These calculated values have been blurred a little, so none is exact

According to approximate HSE06, substitutional N on the O site next to one Ge atom in place of a host La atom in hexagonal La2O3 (remark: Ge_La–N_O(+8) may not be converged; Ge_La–N_O(+6) may not be converged) has a thermodynamic charge transition level (+8/+6) from the valence band of 0.23 eV.
At the approximate HSE06 level, P at a site normally held by Si paired with S occupying one O site at nearest-neighbour distance in alpha-quartz SiO2 shows a transition level above valence band (+1/-1) of 5.49 eV.
According to approximate HSE06, a complex of Ca on the Hf sublattice and a single C atom replacing O at nearest-neighbour separation in monoclinic HfO2 has a transition level above valence band (-3/-4) of 3.87 eV.
According to approximate HSE06, O on C's site next to S on C's site in 4H-SiC in P63mc has a +1/0 ionization level above the VBM of 3.2 eV.
According to approximate HSE06, the nearest-neighbour pair of the B monovacancy and substitutional Be on the B site in bulk hexagonal BN (remark: Be_B–v_B can rearrange into a lower defect) has a transition level above valence band (-1/-2) of 2.97 eV.
At the approximate HSE06 level, a complex of lithium substituting for zinc and a F_i interstitial in crystalline InGaZnO4, with Ga and Zn ordered in rows (remark: Li_Zn–F_i(+2) can rearrange into a lower defect; Li_Zn–F_i can rearrange into a lower defect) shows a position of the +2/+1 level above the VBM of -0.03 eV.
According to approximate HSE06, the nearest-neighbour configuration of an extra H atom between lattice sites and one Be atom in place of a host Al atom in wurtzite AlN has a transition level for 0/-2 relative to the VBM of 4.51 eV.
At the approximate HSE06 level, H at an interstitial site and a vacancy on the Sn sublattice on neighbouring sites in rutile SnO2 (remark: v_Sn–H_i can rearrange into a lower defect) shows a thermodynamic charge transition level (-2/-3) from the valence band of 1.62 eV.
According to approximate HSE06, an O_N substitution paired with sulfur at a nitrogen site in wurtzite GaN has a +2/0 level relative to the VBM of 3.59 eV.
At the approximate HSE06 level, Li at an interstitial site immediately neighbouring N substituting for O in β-Ga2O3 shows an energy of the +1/0 transition above the valence band top of 1.49 eV.
According to approximate HSE06, interstitial H next to interstitial H in rhombohedral LaAlO3 (remark: at or just beyond a band edge in HSE06) has a ε(0/-2) above the valence band maximum of 5.79 eV.
At the approximate HSE06 level, Be in place of one Ga atom paired with a V_Sb vacancy in zinc-blende GaSb in F-43m shows a transition level for +2/0 relative to the VBM of 0.68 eV.
At the approximate HSE06 level, a single N atom replacing O adjacent to F on the O sublattice in bixbyite Sc2O3 shows a -1/-2 ionization level above the VBM of 5.83 eV.
At the approximate HSE06 level, N on the O sublattice with N substituting for O as its nearest neighbour in ZrSiO4 in I41/amd (remark: N_O–N_O(+4) may not be converged; the host may rearrange around N_O–N_O(+3); the host may rearrange around N_O–N_O(+4)) shows a +4/+3 level relative to the VBM of 0.15 eV.
At the approximate HSE06 level, a nearest-neighbor pair of fluorine replacing a sulfur atom and fluorine on the sulfur site in molybdenite (MoS2) in P63/mmc shows a transition level above valence band (+1/0) of 0.27 eV.
At the approximate HSE06 level, the Ga monovacancy and a single Te atom replacing As on neighbouring sites in zinc-blende GaAs shows a ε(0/-1) referenced to the valence band edge of 0.41 eV.
According to approximate HSE06, a vacancy of C next to a vacancy of C in diamond (C) has a E(+2/+1) − E_VBM of 0.61 eV.
According to approximate HSE06, C substituting for O immediately neighbouring one Ti atom in place of a host Al atom in α-Al2O3 in R-3c has a ε(+1/0) referenced to the valence band edge of 2.99 eV.
According to approximate HSE06, a vacant N site in the first coordination shell of C substituting for N in sinoite (Si2N2O) (remark: C_N–v_N can rearrange into a lower defect; at or just beyond a band edge in HSE06) has a ε(-2/-3) − E_V of 6.7 eV.
At the approximate HSE06 level, a vacancy of In next to interstitial H in bixbyite In2O3 (remark: the host may rearrange around v_In–H_i(+1)) shows a +1/-2 level relative to the VBM of 1.74 eV.
At the approximate HSE06 level, arsenic replacing a boron atom beside arsenic in place of one boron atom in zinc-blende BAs (remark: at or just beyond a band edge in HSE06) shows a transition level above valence band (0/-1) of 1.85 eV.
At the approximate HSE06 level, a P_Si substitution in β-Si3N4 shows a +1/-1 level, VBM-referenced of 3.86 eV.
At the approximate HSE06 level, a complex of silicon substituting for hafnium and yttrium on the hafnium site in hafnon, HfSiO4 shows a 0/-1 thermodynamic level (from VBM) of 1.65 eV.
At the approximate HSE06 level, one Mn atom in an interstitial position paired with one B atom in place of a host Si atom at nearest-neighbour distance in Si-I (remark: at or just beyond a band edge in HSE06) shows an energy of the 0/-1 transition above the valence band top of 1.05 eV.
At the approximate HSE06 level, the Ga_Mg-H_i complex in MgO in Fm-3m shows a thermodynamic charge transition level (0/-2) from the valence band of 5.91 eV.